Estimated by a model fitted to DFT

- SnO [P4/nmm], Pd migration by the interstitial mechanism, tetragonal, charge +2: ML-predicted r2SCAN meta-GGA migration barrier 0.94 eV
- IGZO [P2/m], vacancy–As complex (VZn–AsGa), ordered alloy phase: estimated HSE06 hybrid DFT pair binding energy (positive = bound) for As_Ga•• + Vac_Zn× -> (As_Ga–Vac_Zn)•• 0.45 eV
- LaAlO3 [R-3c], W migration by the interstitial mechanism, rhombohedral, charge +1: surrogate HSE06 hybrid DFT migration barrier 1.62 eV
- zinc-blende GaAs [F-43m], K on Ga's site next to Sb on Ga's site: ML-HSE06 hybrid DFT pair binding energy (positive = bound) for Fermi energy at mid-gap 1 eV
- 4H-silicon carbide, O–Ag complex (OC–AgC): ML-HSE06 hybrid DFT pair binding energy (positive = bound) for Ag_C′′ + O_C× -> (Ag_C–O_C)′′ 2.25 eV
- 2H-tungsten diselenide [P63/mmc], Fe–B complex (Fe_i–B_W): ML-estimated HSE06 hybrid DFT (remark: shallow levels aren't counted) (0/-) thermodynamic transition level above the valence band edge 0.3 eV
- β-silicon nitride, Be–Zr complex (Be_i–Zr_Si): surrogate HSE06 hybrid DFT pair binding energy (positive = bound) for Fermi energy at the conduction band edge 0.51 eV
- BeO [P63mc], B migration by the interstitial mechanism, wurtzite, charge +1: surrogate r2SCAN meta-GGA migration barrier 1.15 eV
- wurtzite gallium nitride [P63mc], vacancy–Re complex (VGa–ReGa): estimated HSE06 hybrid DFT pair binding energy (positive = bound) for Fermi energy at the valence band edge 0.2 eV
- monoclinic hafnium oxide, C–Ta complex (C_i–Ta_Hf): ML-predicted HSE06 hybrid DFT pair binding energy (positive = bound) for Fermi level at the host's own trapped hole's level -0.8 eV
- germanium [Fd-3m], diffusion of interstitial Ag, diamond-cubic, charge state +2: ML-estimated r2SCAN meta-GGA migration barrier 0.43 eV
- baddeleyite (zirconia), N–W complex (N_i–W_Zr): estimated HSE06 hybrid DFT pair binding energy (positive = bound) for W_Zr•• + N_i′ -> (W_Zr–N_i)• 1.24 eV
- zinc-blende ZnTe, K–Sn complex (K_i–Sn_Zn): estimated HSE06 hybrid DFT pair binding energy (positive = bound) for Fermi energy at mid-gap 0.24 eV
- β-gallium oxide, Zn–Y complex (ZnGa–YGa): ML-estimated HSE06 hybrid DFT (remark: shallow levels aren't counted) (+/0) thermodynamic transition level above the valence band edge 0.67 eV
- argutite (germanium dioxide), Sn–Al complex (SnGe–AlGe): ML-predicted HSE06 hybrid DFT (remark: shallow levels aren't counted) (0/-) thermodynamic transition level below the conduction band edge 3.44 eV
- α-quartz silica, Cu–N complex (Cu_i–N_O): surrogate HSE06 hybrid DFT pair binding energy (positive = bound) for N_O× + Cu_i• -> (N_O–Cu_i)• 1.33 eV
- gallium phosphide [F-43m], diffusion of interstitial Sr, zinc-blende, charge state +2: ML-predicted r2SCAN meta-GGA migration barrier 1.48 eV
- zinc-blende ZnS, Si–Hf complex (SiZn–HfZn): surrogate HSE06 hybrid DFT pair binding energy (positive = bound) for Hf_Zn× + Si_Zn× -> (Hf_Zn–Si_Zn)× 0.53 eV
- rutile titanium dioxide [P42/mnm], Sc–Nb complex (ScTi–NbTi): ML-predicted HSE06 hybrid DFT pair binding energy (positive = bound) for Nb_Ti• + Sc_Ti• -> (Nb_Ti–Sc_Ti)•• 0.03 eV
- h-boron nitride [P63/mmc], vacancy–Sr complex (VB–SrB): ML-predicted HSE06 hybrid DFT pair binding energy (positive = bound) for Sr_B× + Vac_B× -> (Sr_B–Vac_B)× 5.17 eV
- zinc-blende ZnSe [F-43m], Sn–Ca complex (SnZn–CaZn): ML-HSE06 hybrid DFT (remark: shallow levels aren't counted) (2+/0) thermodynamic transition level above the valence band edge 1.61 eV
- gallium antimonide [F-43m], diffusion of interstitial Re, zinc-blende, charge state 0: ML-predicted HSE06 hybrid DFT migration barrier 1.03 eV
- alumina [R-3c], diffusion of interstitial Mn, corundum, charge state +4: estimated r2SCAN meta-GGA migration barrier 3.67 eV
- 2H-tungsten disulfide, vacancy–Cu complex (VW–CuW): surrogate HSE06 hybrid DFT pair binding energy (positive = bound) for Fermi energy at the conduction band edge -0.43 eV